{"compound": "Ca4CoCuO4", "space_group": "Pm-3m", "method": "ML-r²SCAN, quasi-harmonic to first order", "mean linear thermal expansion coefficient at room temperature from r2SCAN [ppm/°C]": 12}
{"compound": "Li12Ag3RbSi4O16", "space_group": "I4/m, No. 87", "method": "ML-r²SCAN, quasi-harmonic to first order", "mean linear thermal expansion coefficient at room temperature from r2SCAN [ppm/°C]": 15}
{"compound": "A15 IrNb3", "method": "ML-r²SCAN, quasi-harmonic to first order", "mean linear thermal expansion coefficient at room temperature from r2SCAN [ppm/°C]": 6}
{"compound": "Hf3Zn4BMo2", "space_group": "Cmmm, No. 65", "method": "ML-r²SCAN, quasi-harmonic to first order", "mean linear thermal expansion coefficient at room temperature from r2SCAN [ppm/°C]": 9}
{"compound": "Pt7In", "space_group": "P-43m, No. 215", "method": "ML-r2SCAN", "mean linear CTE at room temperature [ppm/°C]": 10}
{"compound": "AlZr4Si", "space_group": "P4/mcc, No. 124", "method": "ML-r²SCAN, quasi-harmonic to first order", "mean linear thermal expansion coefficient at room temperature from r2SCAN [ppm/°C]": 8}
{"compound": "orthorhombic Co2Si", "method": "ML-r2SCAN", "mean linear CTE at room temperature [ppm/°C]": 11}
{"compound": "MnSrSiO5", "space_group": "P-31m, No. 162", "method": "ML-r2SCAN", "mean linear CTE at room temperature [ppm/°C]": 6}
{"compound": "TaAlO4", "space_group": "C2/m, No. 12", "method": "ML-r²SCAN, quasi-harmonic to first order", "mean linear thermal expansion coefficient at room temperature from r2SCAN [ppm/°C]": 3}
{"compound": "Sn2PdRh3", "space_group": "Pmc21, No. 26", "method": "ML-r²SCAN, quasi-harmonic to first order", "mean linear thermal expansion coefficient at room temperature from r2SCAN [ppm/°C]": 11}
{"compound": "MgSi2B8", "space_group": "R3m, No. 160", "method": "ML-r2SCAN", "mean linear CTE at room temperature [ppm/°C]": 5}
{"compound": "Ag2Pd4La", "space_group": "I4/mmm, No. 139", "method": "ML-r2SCAN", "mean linear CTE at room temperature [ppm/°C]": 15}